Mn2SiS4 (space group Pnma), at 300 K
functional: ML-r2SCAN
ρc_v: 1.85 MJ/(m³ K)

CaLaSiPS6 (space group P-1)
functional: ML-r2SCAN
mean energy of the longitudinal polar phonons: 29.4 meV

SrScGe (strontium scandium germanide) (space group Pm)
functional: ML-r2SCAN
reflectance (λ = 650 nm): 42.1 %

N26H46Ge2 (space group P-1)
functional: ML-r²SCAN+rVV10
energy spacing of the two uppermost valence bands: 0.016 eV

MgTiO3 (space group R-3), at 300 K
functional: ML-r²SCAN+U
thermal-conductivity-weighted median phonon lifetime: 8.2 ps

TbMnH₃AuO₄ (space group P4/nmm)
functional: ML-r2SCAN
E_bind of the hole polaron: 164 meV

Pr-Bi-Sn compound Pr₂Bi₃Sn (space group R3̄m)
functional: ML-r2SCAN
optical dielectric constant (imaginary part, 633 nm): 20.3

Cd₃Cu₈Pd₇Pt₇O₃₂ (space group P1̄)
functional: ML-r²SCAN+U
A_U: 0.87

LaLi2B2 (space group I4/mmm)
functional: ML-r2SCAN
volume: 16.3 Å³/atom

Li₂VI₂Br₂ (space group I4̄2d)
functional: ML-r²SCAN+U+rVV10 shifted to the HSE06 gap
lowest photon energy with direct absorption coefficient α_dir ≥ 10 μm⁻¹: 5.31 eV

Zr₃Cu₂Ge₃ (zirconium copper germanide) (space group Cmcm)
functional: ML-r²SCAN+rVV10
N(E_F): 0.470 per eV per atom

Cu2MgSbS4 (space group I-42m)
functional: ML-r2SCAN
interband part of Im ε(ω) at a photon energy of 0.75 eV: 4.00

Ca-Zn-Pd-Pt compound CaZnPd₂Pt₄ (space group Amm2)
functional: ML-r2SCAN
interband part of Im ε(ω) at a photon energy of 3 eV: 11.4

Sr-Ag-Sn-Bi compound Sr₂Ag₄SnBi₃ (space group P4̄m2)
functional: ML-r²SCAN+rVV10
product of electrical resistivity ρ and carrier mean free path λ: 29.7 ×10⁻¹⁶ Ω m²

RuCoAs₆ (ruthenium cobalt arsenide) (space group C2/m)
functional: ML-r2SCAN
N(E_F): 0.364 per eV per atom

CsAlF₄·2H₂O (space group C2/c)
functional: ML-r2SCAN
cohesion energy: 4.31 eV atom⁻¹

RbSn2(PO4)3 (space group R-3), Ti on O's site, in the growth that favours it most
functional: ML-r²SCAN with HSE06 band edges
remark: further charges may be stable
formation energy (charge 0, Fermi level at VBM): 5.38 eV

Mg3BiN (space group Pm-3m)
functional: ML-r2SCAN
rate of change of the band gap with pressure: 28 meV/GPa

NiMnIn₄S₈ (nickel manganese indium sulfide) (space group Cm)
functional: ML-HSE06
electronic polarizability: 51.0 Å³ per formula unit

Ag-Zn-Ga compound Ag₉Zn₂Ga (space group P4/mmm)
functional: ML-r2SCAN
abs. cross section per particle volume (small sphere in water, 400–700 nm): 23.9 μm²/μm³

Ba₂Hf₃ReF₂₀ (barium hafnium rhenium fluoride) (space group P1)
functional: ML-r2SCAN
maximum local magnetic moment: 1.54 Bohr magnetons

Sr₂Ru₇C₁₈ (strontium ruthenium carbide) (space group P1̄)
functional: ML-r2SCAN
ratio of bulk modulus to shear modulus: 1.90

Na₂ReO₃(OH) (space group P2₁)
functional: ML-r²SCAN+D4
magnetic moment per atom: 0.000 Bohr magnetons per atom

Mo-Mn compound Mo₄Mn₃ (space group P6/mmm)
functional: ML-r2SCAN
solar absorptance of an opaque sample: 34.1 %